Rough figures, taken from calculations and perturbed at random.

For reference, the approximate r2SCAN+rVV10 work of adhesion W_adh for rigid separation for zinc (0001)/1L-ZrS2 is about 0.9 J/m2.
Estimated electron injection barrier for a film of dititanium nitride on cadmium sulfide (10-10) (remark: this method failed its lab check) (approximate r2SCAN with HSE06 band edges): about -0.08 eV.
At the approximate r2SCAN+rVV10 with HSE06 band edges level, the conduction band offset (WSi2N4 relative to TiNBr) for WSi2N4 on TiNBr (remark: unreliable, as it has next to no gap) is about 1.91 eV.
Entry for a vacancy of O next to a vacancy of O in α-quartz SiO2 (P3221) (remark: v_O–v_O(+2) may not be converged): approximate HSE06 (2+/0) level relative to the valence band maximum = about 3.21 eV.
Going by approximate HSE06, the (0/1-) level's depth below the conduction band minimum for the Ga-Nb pair (Ga(Zr)–Nb(Zr)) in monoclinic ZrO2 should be about 1.17 eV.
Using approximate r2SCAN (Ansatz, on VASP's structure), we find that the dopant segregation energy referenced to the bulk for B substituting for Si in plane 4 (site 2, 4 Si neighbors) at the a-Ti0.50Si0.50/Si interface, sample 10 is -0.47 eV.
